Estimates, from a fitted model

For each compound: ML-estimated enthalpy of formation [eV/at.]; ML-estimated room-temperature thermal conductivity [W/m·K]
HfO₃: -2.87, 6.4
Cs2RbBiCl6: -1.79, 0.381
H3Au2: 0.26, 19.2
CsO₄Tc: -1.78, 1.55
KBi (space group P2₁/c): -0.43, 1.02
YPd2: -0.85, 24.0
NaTe: -0.80, 0.98
Bi₀.₉₇Sb₀.₀₃: 0.00, 9.0
SI₂O₃: -0.79, 2.09
gold trisulfide: 0.00, 3.08
YbDy₂Br₉: -2.13, 0.85
PCo₂Al: -0.62, 7.8
CsAuBr4: -0.88, 0.391
NaLi2LaCl6: -2.37, 1.02
Cs₃Dy₂Re₃S₁₅: -1.05, 1.16
KSr₅As₃H₂: -0.96, 1.38